La5Pd2Sb (I4/mcm, tetragonal) / ML-r2SCAN meta-GGA / density of states at the Fermi level: 0.8 per eV per atom
TiCo3Pt4 (I4/mmm) / ML-r2SCAN meta-GGA / density of states at the Fermi level: 0.53 per eV per atom
Pd4SnSb3 (Pmm2, orthorhombic) / ML-r2SCAN meta-GGA / density of states at the Fermi level: 0.41 per eV per atom
Mo3Ni (Pm-3n, cubic) / ML-r2SCAN meta-GGA / density of states at the Fermi level: 0.9 per eV per atom
SrIrSn2 (Cmcm, orthorhombic) / ML-r2SCAN meta-GGA / density of states at the Fermi level: 0.41 per eV per atom
CaZn2Pd9 (R-3m, rhombohedral) / ML-r2SCAN meta-GGA / density of states at the Fermi level: 0.9 per eV per atom
Ca4Mg4Zr2Cu2Au3 (Pm, monoclinic) / ML-r2SCAN meta-GGA / density of states at the Fermi level: 0.62 per eV per atom
La2Zn3SiAs4Rh12 (P-4m2) / ML-r2SCAN meta-GGA / density of states at the Fermi level: 0.37 per eV per atom
V3PdRh2 (Cmmm) / ML-r2SCAN meta-GGA / density of states at the Fermi level: 0.9 per eV per atom
Ba2GeAs2 (C2/m, monoclinic) / ML-r2SCAN+rVV10 / density of states at the Fermi level: 0.09 per eV per atom
Ti12ZnSn6Pd (P2_1/m, monoclinic) / ML-r2SCAN meta-GGA / density of states at the Fermi level: 0.66 per eV per atom
La2RhNi9 (Cmmm) / ML-r2SCAN meta-GGA / density of states at the Fermi level: 0.8 per eV per atom
BIr3Pd3Au5 (R-3, rhombohedral) / ML-r2SCAN meta-GGA / density of states at the Fermi level: 0.65 per eV per atom
Y4PtGa12 (P6_3/m, hexagonal) / ML-r2SCAN meta-GGA / density of states at the Fermi level: 0.24 per eV per atom
SiCr3Nb4 (Pmmm, orthorhombic) / ML-r2SCAN meta-GGA / density of states at the Fermi level: 0.60 per eV per atom
LiRhZn2 (I4/mmm) / ML-r2SCAN meta-GGA / density of states at the Fermi level: 0.26 per eV per atom
CeSb2In2 (P4/mbm, tetragonal) / ML-r2SCAN meta-GGA / density of states at the Fermi level: 0.45 per eV per atom
La8Co3Ir2 (C2/m, monoclinic) / ML-r2SCAN meta-GGA / density of states at the Fermi level: 0.67 per eV per atom
CsPdTe (C2/m, monoclinic) / ML-r2SCAN+rVV10 / density of states at the Fermi level: 0.31 per eV per atom
Th3Ru (Cmcm, orthorhombic) / ML-r2SCAN meta-GGA / density of states at the Fermi level: 1.1 per eV per atom
Y2Si3Al (R-3m) / ML-r2SCAN meta-GGA / density of states at the Fermi level: 0.34 per eV per atom
AlPd9Br2 (Amm2) / ML-r2SCAN meta-GGA / density of states at the Fermi level: 0.64 per eV per atom
ZrAu4Zn5 (P4/mmm, tetragonal) / ML-r2SCAN meta-GGA / density of states at the Fermi level: 0.33 per eV per atom
La2Rh3Ga9 (C2/c, monoclinic) / ML-r2SCAN meta-GGA / density of states at the Fermi level: 0.36 per eV per atom